None of the values below was calculated or measured; each is a machine-learned estimate of what the named method would yield. Some random noise has been added.

Q: What is the ML-predicted HSE06 sequential binding energy (energy with which the preformed neutral cluster holds one further neutral interstitial) for a single Pd interstitial held at a single Te4V defect in Ge? A: 0.6 eV.
In this work, the trap binding energy (last interstitial only, all species neutral, positive if trapped) for the complex formed when an interstitial C atom joins a monovacancy with three B substituted in its first shell in diamond cubic Si (Fd3̄m, cubic) at the ML-predicted HSE06 level is 3.6 eV.
For a vacancy with four N on neighbouring lattice sites in diamond cubic silicon (Fd-3m), the total complex binding energy (summed formation energies of the neutral constituents minus that of the neutral cluster) at the ML-predicted HSE06 level of theory is 10.18 eV.
[ML-predicted HSE06] The association energy (neutral defects, positive means attraction) for a Re–Nb defect pair (Re_Si–Nb_i) in zincblende SiGe (ordered alloy phase) is 2.19 eV.
For the pairing energy (neutral pair from neutral constituents, > 0 is attractive) for the complex formed by a substitutional Mg atom and a substitutional As atom in Ge, the ML-predicted HSE06 value is 1.9 eV.
With the ML-predicted HSE06 functional, the binding energy of the added interstitial for a cluster of one B substituted next to a vacancy in elemental silicon-I after capturing the Cl interstitial (remark: all defects neutral) works out to 4.3 eV.
Modelling the Pd_i defect bound to a single C2V defect in diamond-cubic Ge (Fd-3m) with ML-predicted HSE06, one finds that the interstitial detachment energy (cost of moving the added interstitial far from the cluster, all species neutral) is 3.0 eV.
Applied to the defect in diamond-cubic Ge (Fd-3m) made by adding a single Ru interstitial to the dopant-decorated vacancy BeV (remark: all defects neutral), ML-predicted HSE06 gives the stepwise interstitial binding energy as about 4.1 eV.
For the association energy (energy cost of separating the pair) for neutral defects for a tantalum substitutional on germanium adjacent to a platinum substitutional on germanium in zinc-blende Si0.5Ge0.5 (ordered alloy), the ML-predicted HSE06 value is 1.73 eV.
Question: For the Cd–Cu complex ($\mathrm{Cd_{Si}}$–$\mathrm{Cu_{i}}$) in zinc-blende Si$_{0.5}$Ge$_{0.5}$ (ordered arrangement of the alloy atoms), what is the complex binding energy (neutral pair from neutral constituents, energy released on pairing) in ML-predicted HSE06? Answer: 1.4 eV.
Using ML-predicted HSE06, we find that the neutral-interstitial binding energy for the vacancy-centred As4V cluster in diamond cubic Si (Fd-3m) with a single S interstitial attached is about 0.9 eV.
Our ML-predicted HSE06 estimate of the stepwise interstitial binding energy for the N interstitial bound to the P4V complex in diamond-cubic germanium (remark: all defects neutral) is 1.8 eV.
As for a single AlV defect in diamond-cubic Ge after capturing C at an interstitial site, the neutral-interstitial binding energy with ML-predicted HSE06 comes out at 4.9 eV.
The table lists the ML-predicted HSE06 binding energy of the added interstitial for the complex formed when an interstitial Ru atom joins a vacancy with three S on neighbouring lattice sites in diamond cubic silicon (remark: all defects neutral) as 1.70 eV.
This section concerns diamond cubic elemental silicon (Fd-3m) containing the Zn interstitial attached to the Al2V cluster, whose interstitial binding energy (relative to the existing neutral cluster and a distant neutral interstitial, positive if bound) in ML-predicted HSE06 is 3.6 eV.
For a system consisting of Fe on Ge's site next to interstitial Hf in diamond-cubic Ge (Fd-3m), the ML-predicted HSE06 binding energy (positive if they attract) (between neutral defects) is 2.32 eV.
According to ML-predicted HSE06, the binding energy E_b for neutral defects (energy cost of separating the pair) for C on Si's site next to Ca on Si's site in zinc-blende SiGe (F-43m, an ordered alloy) equals about 0.3 eV.
